Estimates, from a fitted model

Each compound, then its ML-estimated highest zone-centre phonon frequency [cm^-1]
Pnma BaSiS3, 620
NaV(TiO3)2, 800
CeMg3P3, 360
LaYGe3, 240
K8Si6CO18, 1300
Sc3AlB, 520
Cr0.8588In0.0452Ta4S8, 440
LiAu, 280